Calculated results with some random noise added

1. monoclinic HfO2 in P21/c, No. 14, Si dopant on a Hf site neighboring the H interstitial (Si_Hf–H_i): approximate hybrid DFT (HSE06) Eb (neutral pair from neutral constituents, positive means attraction) 1.24 eV